Calculated results with some random noise added

zinc-blende CdTe, silver on the cadmium site next to sodium substituting for cadmium by approximate HSE06 -> binding energy, neutral complex from neutral partners 1.27 eV
diamond cubic Si in Fd-3m, first-neighbour pair formed by a vacancy on the Si sublattice and C at a site normally held by Si by approximate HSE06 -> energy lowering upon pairing, C_Si(0) + v_Si(+1) → C_Si–v_Si(+1) 0.41 eV
β-Ga2O3 in C2/m, Cl atom occupying an O site next to Ge at a Ga site by approximate HSE06 -> binding energy of the neutral pair -0.45 eV
zinc-blende ZnSe in F-43m, nearest-neighbor pair of a vacancy on the Zn site and an In_Zn substitution by approximate HSE06 -> binding energy in the neutral charge state 2.68 eV